{"compound": "CeVO4F", "space_group": "C2/m", "method": "ML-hybrid DFT (HSE06)", "below-bandgap Fresnel reflectance": 0.120}
{"compound": "B2MnO4", "space_group": "C2/c, No. 15", "method": "ML-hybrid DFT (HSE06)", "below-bandgap Fresnel reflectance": 0.080}
{"compound": "BaAlGeH", "space_group": "P3m1", "method": "ML-hybrid DFT (HSE06)", "below-bandgap Fresnel reflectance": 0.301}
{"compound": "AlPbF5", "space_group": "P212121", "method": "ML-hybrid DFT (HSE06)", "below-bandgap Fresnel reflectance": 0.0528}
{"compound": "SrLi2SiTe3S", "space_group": "P1", "method": "ML-r2SCAN and r2SCAN+rVV10", "below-bandgap Fresnel reflectance": 0.170}
{"compound": "AsILi6O5", "space_group": "Cc, No. 9", "method": "ML-hybrid DFT (HSE06)", "below-bandgap Fresnel reflectance": 0.0655}
{"compound": "F3MoNa3O3", "space_group": "R3, No. 146", "method": "ML-hybrid DFT (HSE06)", "below-bandgap Fresnel reflectance": 0.0474}
{"compound": "AgSbSrTe3", "space_group": "P2_1/m, No. 11", "method": "ML-r2SCAN and r2SCAN+rVV10", "below-bandgap Fresnel reflectance": 0.314}
{"compound": "PtSSe", "space_group": "C2/m, No. 12", "method": "ML-hybrid DFT (HSE06)", "below-bandgap Fresnel reflectance": 0.297}
{"compound": "GaMnO8V2", "space_group": "P-1, No. 2", "method": "ML-PBEsol+U", "below-bandgap Fresnel reflectance": 0.170}
{"compound": "Sr2CaBO4F", "space_group": "Fmmm", "method": "ML-DFT (r2SCAN)", "below-bandgap Fresnel reflectance": 0.070}
{"compound": "F7Na3Sn", "space_group": "Cm, No. 8", "method": "ML-DFT (r2SCAN)", "below-bandgap Fresnel reflectance": 0.0281}
{"compound": "BBa2ScSe5", "space_group": "Cmc2_1, No. 36", "method": "ML-hybrid DFT (HSE06)", "below-bandgap Fresnel reflectance": 0.168}
{"compound": "MgNaSb", "space_group": "P4/nmm, No. 129", "method": "ML-r2SCAN and r2SCAN+rVV10", "below-bandgap Fresnel reflectance": 0.223}
{"compound": "BaO6PtTe", "space_group": "P312, No. 149", "method": "ML-r2SCAN and HSE06", "below-bandgap Fresnel reflectance": 0.104}
{"compound": "CaMg2CrN4", "space_group": "Pmn21", "method": "ML-DFT (r2SCAN)", "below-bandgap Fresnel reflectance": 0.161}
{"compound": "As3NaO12Sn2", "space_group": "R-3, No. 148", "method": "ML-DFT (r2SCAN)", "below-bandgap Fresnel reflectance": 0.070}
{"compound": "AlGeP3Sr", "space_group": "P2_1, No. 4", "method": "ML-DFT (r2SCAN)", "below-bandgap Fresnel reflectance": 0.241}
{"compound": "H3La", "space_group": "P6_3/mmc, No. 194", "method": "ML-hybrid DFT (HSE06)", "below-bandgap Fresnel reflectance": 0.187}
{"compound": "Gd2Hf2O7", "space_group": "C2/m, No. 12", "method": "ML-hybrid DFT (HSE06)", "below-bandgap Fresnel reflectance": 0.084}
{"compound": "ordered Cd0.75Mg0.25O", "space_group": "P4/mmm, No. 123", "method": "ML-hybrid DFT (HSE06)", "below-bandgap Fresnel reflectance": 0.131}
{"compound": "Cd2S2Se2Zr", "space_group": "P4mm, No. 99", "method": "ML-hybrid DFT (HSE06)", "below-bandgap Fresnel reflectance": 0.203}
{"compound": "Cl4Hf", "space_group": "P2/c, No. 13", "method": "ML-DFT (r2SCAN)", "below-bandgap Fresnel reflectance": 0.080}
{"compound": "Br5ClNa6", "space_group": "C2/m, No. 12", "method": "ML-r2SCAN and r2SCAN+rVV10", "below-bandgap Fresnel reflectance": 0.0598}
{"compound": "CrMnO8Sr3Yb", "space_group": "Amm2, No. 38", "method": "ML-r2SCAN+U and HSE06", "below-bandgap Fresnel reflectance": 0.127}
{"compound": "AgScSn", "space_group": "F-43m, No. 216", "method": "ML-hybrid DFT (HSE06)", "below-bandgap Fresnel reflectance": 0.377}
{"compound": "Ga4Li3Mo8NaO32", "space_group": "P-1, No. 2", "method": "ML-DFT (r2SCAN)", "below-bandgap Fresnel reflectance": 0.088}
{"compound": "Bi2ClInO4", "space_group": "P4/mmm, No. 123", "method": "ML-hybrid DFT (HSE06)", "below-bandgap Fresnel reflectance": 0.144}
{"compound": "AgBaO3Y", "space_group": "P2_1/m, No. 11", "method": "ML-hybrid DFT (HSE06)", "below-bandgap Fresnel reflectance": 0.108}
{"compound": "AuGa3Se7TeTi2", "space_group": "P1, No. 1", "method": "ML-DFT (r2SCAN)", "below-bandgap Fresnel reflectance": 0.269}
{"compound": "N2NiSi", "space_group": "P4_2/mmc, No. 131", "method": "ML-hybrid DFT (HSE06)", "below-bandgap Fresnel reflectance": 0.170}
{"compound": "LiCs3Ru2O6", "space_group": "C2/m", "method": "ML-hybrid DFT (HSE06)", "below-bandgap Fresnel reflectance": 0.108}